Machine-learning estimates, not calculations

{"compound": "rock-salt NdS(100) on top of orthorhombic AlTaO4(010)", "method": "ML-r2SCAN+rVV10", "remark": "this method failed a lab check: work of separation", "work of separation (WoS) [J/m2]": 1.09}
{"compound": "pyrite-type PdAs2(100) on top of pyrite-type RuSe2(100)", "method": "ML-r2SCAN+rVV10", "remark": "this method failed a lab check: work of separation", "work of separation (WoS) [J/m2]": 1.86}
{"compound": "cubic CoSi(100) on top of hcp Os(0001)", "method": "ML-r2SCAN+rVV10", "work of separation (WoS) [J/m2]": 4.31}
{"compound": "cubic YB6(110) on top of tetragonal Sr2Nb5O9(001)", "method": "ML-r2SCAN+rVV10", "work of separation (WoS) [J/m2]": 1.67}
{"compound": "fcc Au(100) on top of bcc Cs(100)", "method": "ML-r2SCAN+rVV10", "work of separation (WoS) [J/m2]": 1.29}
{"compound": "F-43m HoNiSb(110) on Pnma YF3(010)", "method": "ML-r2SCAN+rVV10", "work of separation (WoS) [J/m2]": 0.8}
{"compound": "Fm-3m Al(110) on Cmcm BaCu4S3(011)", "method": "ML-r2SCAN+rVV10", "remark": "this method failed a lab check: work of separation", "work of separation (WoS) [J/m2]": 1.31}
{"compound": "tetragonal PbTiO3(100) on top of rhombohedral Ba2NF(0001)", "method": "ML-r2SCAN+rVV10", "work of separation (WoS) [J/m2]": 1.21}
{"compound": "monoclinic Ir4Si5(001) on top of hexagonal Ru(0001)", "method": "ML-r2SCAN+rVV10", "work of separation (WoS) [J/m2]": 4.2}
{"compound": "Fd-3m LiGa(111) on Pm-3m TaIr3(100)", "method": "ML-r2SCAN+rVV10", "work of separation (WoS) [J/m2]": 3.77}
{"compound": "Pb(111) on CaO(110) (rock salt structure)", "method": "ML-r2SCAN+rVV10", "remark": "this method failed a lab check: a work of adhesion's change between two substrates", "interfacial cleavage energy [J/m2]": 0.92}
{"compound": "La(001)/Ti-ended 312 MAX-type Ti3AlC2(0001)", "method": "ML-r2SCAN+rVV10", "remark": "this method has passed no lab check, and failed one on pairs that react", "interfacial cleavage energy [J/m2]": 2.44}
{"compound": "tetragonal Ni3P(110) on top of cubic Cs2SnCl6(111)", "method": "ML-r2SCAN+rVV10", "remark": "this method failed a lab check: work of separation", "work of separation (WoS) [J/m2]": 0.5}
{"compound": "cubic BaMoO3(100) on top of hexagonal CuAlO2(10-10)", "method": "ML-r2SCAN+rVV10", "remark": "this method failed a lab check: work of separation", "work of separation (WoS) [J/m2]": 0.97}
{"compound": "Cu(001)/scheelite-type HfGeO4(112)", "method": "ML-r2SCAN+rVV10", "remark": "this method failed a lab check: a work of adhesion's change between two substrates", "interfacial cleavage energy [J/m2]": 1.73}
{"compound": "tetragonal WSi2(101) on top of cubic MgAg(110)", "method": "ML-r2SCAN+rVV10", "work of separation (WoS) [J/m2]": 2.28}
{"compound": "Cmcm ZrSi(010) on P63/mmc ZrNi3(0001)", "method": "ML-r2SCAN+rVV10", "work of separation (WoS) [J/m2]": 3.63}
{"compound": "cubic LaRu2(111) on top of cubic SrF2(111)", "method": "ML-r2SCAN+rVV10", "remark": "this method failed a lab check: work of separation", "work of separation (WoS) [J/m2]": 0.6}
{"compound": "CuPd(110)/Mo-ended rhombohedral MoB2-type MoB2(0001)", "method": "ML-r2SCAN+rVV10", "remark": "this method has passed no lab check, and failed one on pairs that react", "interfacial cleavage energy [J/m2]": 4.28}
{"compound": "cubic PtAl(111) on top of orthorhombic VB(111)", "method": "ML-r2SCAN+rVV10", "work of separation (WoS) [J/m2]": 3.68}
{"compound": "hexagonal WC(10-10) on top of cubic CdS(111)B", "method": "ML-r2SCAN+rVV10", "remark": "this method failed a lab check: work of separation", "work of separation (WoS) [J/m2]": 0.8}
{"compound": "hexagonal TaB2(10-12) on top of hexagonal NiSb(10-11)", "method": "ML-r2SCAN+rVV10", "work of separation (WoS) [J/m2]": 3.77}
{"compound": "orthorhombic La3TaO7(001) on top of antiperovskite Na3OCl(110)", "method": "ML-r2SCAN+rVV10", "work of separation (WoS) [J/m2]": 1.02}
{"compound": "Cmcm ScGe(001) on P63/mmc NbSe2(0001)", "method": "ML-r2SCAN+rVV10", "work of separation (WoS) [J/m2]": 1.28}
{"compound": "Cu(001)/X1 oxyorthosilicate-type La2SiO5(100)", "method": "ML-r2SCAN+rVV10", "remark": "this method failed a lab check: a work of adhesion's change between two substrates", "interfacial cleavage energy [J/m2]": 1.09}
{"compound": "PbFCl-type BaHBr(001) on top of cubic CdSe(110)", "method": "ML-r2SCAN+rVV10", "work of separation (WoS) [J/m2]": 0.23}
{"compound": "P63/mmc BaAgP(10-12) on Pnma PbCl2(001)", "method": "ML-r2SCAN+rVV10", "work of separation (WoS) [J/m2]": 0.72}
{"compound": "Im-3m Nb(110) on I4/mmm SrGa4(101)", "method": "ML-r2SCAN+rVV10", "work of separation (WoS) [J/m2]": 2.99}
{"compound": "Fd-3m ScNi2(100) on Pm-3m RuAl(100)", "method": "ML-r2SCAN+rVV10", "work of separation (WoS) [J/m2]": 4.85}
{"compound": "tetragonal Sn(101) on top of fcc Co(110)", "method": "ML-r2SCAN+rVV10", "work of separation (WoS) [J/m2]": 3.07}
{"compound": "hcp Lu(10-10) on top of hexagonal Dy(10-11)", "method": "ML-r2SCAN+rVV10", "work of separation (WoS) [J/m2]": 2.27}
{"compound": "Fm-3m Cu(110) on P42/mnm MnO2(110)", "method": "ML-r2SCAN+rVV10", "remark": "this method failed a lab check: work of separation", "work of separation (WoS) [J/m2]": 1.99}